Machine-learning estimates, not calculations

Within surrogate HSE06, the nearest-neighbour pair of the Li_Ga substitutional defect and one Na atom in place of a host Ga atom in beta-Ga2O3 in C2/m (remark: shallow levels aren't counted) is found to have a -1/-2 thermodynamic level (from VBM) of 2.16 eV.
Within estimated HSE06, a Na atom occupying a Hf site paired with a S atom occupying an O site in o-HfO2 in Pca21 (remark: shallow levels aren't counted) is found to have a transition level above valence band (+3/+1) of 1.68 eV.
Within ML-predicted HSE06, the Li interstitial in the first coordination shell of one P atom in place of a host La atom in A-La2O3 (remark: shallow levels aren't counted) is found to have a -1/-2 level, VBM-referenced of 4.48 eV.
Lithium replacing a gallium atom next to niobium substituting for gallium in wurtzite GaN was studied in surrogate HSE06 (remark: shallow levels aren't counted), where its transition level for 0/-1 relative to the VBM equals 3.04 eV.
Within estimated HSE06, Si substituting for W in the first coordination shell of Ba occupying one W site in bulk 2H-WSe2 (remark: shallow levels aren't counted) is found to have a transition level above valence band (-1/-2) of 0.87 eV.
C on Y's site next to Na on Y's site in C-type Y2O3 was studied in surrogate HSE06 (remark: shallow levels aren't counted), where its ε(+1/0) referenced to the valence band edge equals 1.21 eV.
The first-neighbour pair formed by a single Sb atom replacing La and C at an interstitial site in rhombohedral LaAlO3 was studied in ML-HSE06 (remark: shallow levels aren't counted), where its thermodynamic charge transition level (+3/+2) from the valence band equals 2.26 eV.
The Ba_Zr-F_O pair in m-ZrO2 was studied in estimated HSE06 (remark: shallow levels aren't counted), where its position of the +1/-1 level above the VBM equals 1.44 eV.
The Ag_Sr-Si_Sr pair in tetragonal SrTiO3 was studied in ML-predicted HSE06 (remark: shallow levels aren't counted), where its thermodynamic charge transition level (+2/+1) from the valence band equals 0.61 eV.
A complex of an interstitial Ni atom and a single Ge atom replacing Si at nearest-neighbour separation in 4H-SiC was studied in estimated HSE06 (remark: shallow levels aren't counted), where its ε(0/-1) referenced to the valence band edge equals 3.01 eV.
Within surrogate HSE06, the Be_Ge-F_O complex in quartz-type GeO2 (remark: shallow levels aren't counted) is found to have a ε(0/-1) above the valence band maximum of 1.88 eV.
Within surrogate HSE06, the nearest-neighbour pair of a single Re atom replacing Si and C at a site normally held by O in quartz (SiO2) in P3221 (remark: shallow levels aren't counted) is found to have a 0/-1 thermodynamic level (from VBM) of 5.37 eV.
Within ML-predicted HSE06, substitutional iron on the aluminum sublattice paired with substitutional tungsten on the aluminum sublattice in corundum (Al2O3) (remark: shallow levels aren't counted) is found to have a +1/0 charge-state transition energy above the VBM of 3.9 eV.
Within ML-estimated HSE06, interstitial chlorine beside a Hf_B substitution in cubic BN (remark: shallow levels aren't counted) is found to have a -1/-2 charge-state transition energy above the VBM of 5.58 eV.
Within ML-HSE06, an extra, interstitial Fe atom beside substitutional Ti on the Al sublattice in wurtzite AlN (remark: shallow levels aren't counted) is found to have a ε(+2/+1) − E_V of 2.43 eV.
Within ML-estimated HSE06, the Sb_In substitutional defect next to interstitial Co in bixbyite In2O3 (remark: shallow levels aren't counted) is found to have a +4/+3 thermodynamic level (from VBM) of 1.24 eV.
Within surrogate HSE06, the 1NN complex of a single Co interstitial with one F atom in an interstitial position in diamond cubic Si in Fd-3m (remark: shallow levels aren't counted) is found to have a (+2/0) level measured from the valence band maximum of 0.26 eV.
Mg on the Hf site paired with a Cu interstitial in HfZrO4 in Pc (an ordered alloy) was studied in estimated HSE06 (remark: shallow levels aren't counted), where its +2/+1 charge-state transition energy above the VBM equals 0.49 eV.
Within ML-estimated HSE06, C at a P site next to Nb substituting for In in ZB InP (remark: shallow levels aren't counted) is found to have a +1/0 level relative to the VBM of 1.12 eV.
A complex of F at a site normally held by C and O at a site normally held by C at nearest-neighbour separation in diamond was studied in ML-predicted HSE06 (remark: shallow levels aren't counted), where its transition level above valence band (+1/0) equals 2.75 eV.
A nearest-neighbor pair of Mg in place of one In atom and Ga in place of one Zn atom in crystalline InGaZnO4, with Ga and Zn ordered in rows was studied in ML-estimated HSE06 (remark: shallow levels aren't counted), where its energy of the +1/0 transition above the valence band top equals 0.15 eV.
Within estimated HSE06, W occupying one Ga site immediately neighbouring one Y atom in place of a host Ga atom in zinc-blende GaAs in F-43m (remark: shallow levels aren't counted) is found to have a 0/-1 charge-state transition energy above the VBM of 1.29 eV.
Interstitial Cu immediately neighbouring substitutional Mg on the Zr site in ZrSiO4 in I41/amd was studied in surrogate HSE06 (remark: shallow levels aren't counted), where its -1/-3 ionization level above the VBM equals 6.27 eV.
Within estimated HSE06, a nearest-neighbor pair of interstitial Fe and C on the As site in cubic BAs in F-43m (remark: shallow levels aren't counted) is found to have a +1/0 charge-state transition energy above the VBM of 0.65 eV.
Ag substituting for Si paired with a missing N atom in Si2N2O in Cmc21 was studied in surrogate HSE06 (remark: shallow levels aren't counted), where its thermodynamic 0/-1 level above the valence band equals 2.1 eV.
Within ML-estimated HSE06, the 1NN complex of Cu at an interstitial site with the Ge-on-Ti substitution in anatase TiO2 in I41/amd (remark: shallow levels aren't counted) is found to have a transition level above valence band (+3/+2) of 0.6 eV.
Within ML-estimated HSE06, the nearest-neighbour pair of one Zn atom in place of a host Mg atom and Sn substituting for Mg in rock-salt MgO (remark: shallow levels aren't counted) is found to have an energy of the -1/-2 transition above the valence band top of 6.42 eV.
Within estimated HSE06, substitutional Ag on the Cd sublattice next to a Sn atom occupying a Cd site in cubic CdTe (remark: shallow levels aren't counted) is found to have a transition level above valence band (+1/-1) of 1.18 eV.
Cl on Ge's site next to a vacancy of Ge in germanium was studied in estimated HSE06 (remark: shallow levels aren't counted), where its ε(+1/0) − E_V equals 0.13 eV.
Within estimated HSE06, an Ag_Ce substitution paired with the Ce vacancy in fluorite CeO2 (remark: shallow levels aren't counted) is found to have a transition level above valence band (0/-1) of 1 eV.
Within ML-predicted HSE06, an extra, interstitial chlorine atom beside antimony in place of one zinc atom in wurtzite ZnO in P63mc (remark: shallow levels aren't counted) is found to have a ε(+2/+1) − E_V of 2.26 eV.
Within surrogate HSE06, the nearest-neighbour configuration of substitutional Ta on the Sn site and the F_i defect in rutile SnO2 (remark: shallow levels aren't counted) is found to have a thermodynamic charge transition level (+1/0) from the valence band of 0.63 eV.